Estimated by a model fitted to DFT

crystal, theory, remark, work of separation [J/m²]
CoGa3(001)/YInO3(10-10), ML-estimated r2SCAN+rVV10, this method failed a lab check: work of separation, 1.9
MnSb(10-10)/Mg2GeO4(110), ML-estimated r2SCAN+rVV10, this method failed a lab check: work of separation, 1.7
RuO2(101)/ZrMo2(110), ML-estimated r2SCAN+rVV10, -, 4.9
YPt3(110)/CuInS2(101), ML-estimated r2SCAN+rVV10, this method failed a lab check: work of separation, 2.3
LaNi2(100)/AlTi4N3(0001), ML-estimated r2SCAN+rVV10, -, 3.7
Fm-3m Pd(111) on R-3m Sb2Te2Se(0001), ML-estimated r2SCAN+rVV10, this method failed a lab check: work of separation, 1.6
Nb6C5(11-1)/SnSe(100) [Pnma], ML-estimated r2SCAN+rVV10, this method failed a lab check: work of separation, 1.8
DyH2(111)/YH2(111), ML-estimated r2SCAN+rVV10, -, 1.8
I4/mcm Hf2Si(001) on Fm-3m SrS(100), ML-estimated r2SCAN+rVV10, this method failed a lab check: work of separation, 1.1
PtSb(10-10)/TiSb2(101), ML-estimated r2SCAN+rVV10, -, 1.2
Au(111)/Sr2Nb5O9(001), ML-estimated r2SCAN+rVV10, -, 1.6
Nb3Sn(100)/Ta5Ge3(110), ML-estimated r2SCAN+rVV10, -, 4